Q: What does ML-r²SCAN with HSE06 band edges give for the Si self-interstitial in ZnSiN₂ in No. 33 (in the growth that favours it most) (remark: further charges may be stable)?
A: The formation energy with the Fermi level at midgap is 8.01 eV.

Q: What does ML-r²SCAN with HSE06 band edges give for the Ga self-interstitial in Ga₂S₃ in No. 9 (in the growth that favours it most) (remark: further charges may be stable)?
A: The formation energy with the Fermi level at midgap is 2.24 eV.

Task: estimate the ML-r²SCAN with HSE06 band edges result for Tl substituting for Pb in palmierite (K₂Pb(SO₄)₂) (in the growth that favours it most) (remark: further charges may be stable).
Answer: formation energy with the Fermi level at midgap -0.49 eV

Task: estimate the ML-r²SCAN+rVV10 with HSE06 band edges result for N on S's site in SiS2 in I41/acd (in the growth that favours it most) (remark: further charges may be stable).
Answer: formation energy with the Fermi level at midgap 1.76 eV

Q: What does an ML model of the study of a defect (r²SCAN, against HSE06's band edges) give for Sr substituting for Ca in CaPdO₃ in No. 62 (remark: further charges may be stable)?
A: The formation energy of the defect with the Fermi level at mid-gap, under growth conditions that favour it is 0.29 eV.

Task: estimate the ML-r²SCAN with HSE06 band edges result for Zn on Ca's site in CaZnTi2O6 in C2/c (in the growth that favours it most) (remark: further charges may be stable).
Answer: formation energy with the Fermi level at midgap 0.56 eV

Q: What does ML-r²SCAN with HSE06 band edges give for interstitial O in CaSc4O7 in Pmn21 (in the growth that favours it most) (remark: further charges may be stable)?
A: The formation energy with the Fermi level at midgap is 1.02 eV.

Q: What does ML-r²SCAN with HSE06 band edges give for Si substituting for Al in BaAl₄O₇ in No. 31 (in the growth that favours it most) (remark: further charges may be stable)?
A: The formation energy with the Fermi level at midgap is -1.18 eV.

Task: estimate the ML-r²SCAN+rVV10 with HSE06 band edges result for Li substituting for Zn in ordered Cd₀.₅Zn₀.₅Te in No. 122 (in the growth that favours it most) (remark: further charges may be stable).
Answer: formation energy with the Fermi level at midgap -0.02 eV

Task: estimate the ML-r²SCAN with HSE06 band edges result for a Zn-site vacancy in MnZn₂Ga₂Te₂S₄ in No. 11 (in the growth that favours it most) (remark: further charges may be stable).
Answer: formation energy with the Fermi level at midgap 0.59 eV

Q: What does an ML model of the study of a defect (r²SCAN, against HSE06's band edges) give for F on O's site in Sn3GeO8 in Immm (remark: further charges may be stable)?
A: The formation energy of the defect with the Fermi level at mid-gap, under growth conditions that favour it is -1.08 eV.

Q: What does ML-r²SCAN with HSE06 band edges give for Co substituting for Ge in BaGeO₃ in No. 15 (in the growth that favours it most) (remark: further charges may be stable)?
A: The formation energy with the Fermi level at midgap is 0.81 eV.